Estimates for ideal, clean interfaces

formula & theory & remark & work of separation W$_{sep}$ [J m-2] \\
\hline
tetragonal Ti$_{2}$N(111)/cubic ZrOS(100) interface & ML-estimated r2SCAN+rVV10 & this method failed a lab check: work of separation & 3 \\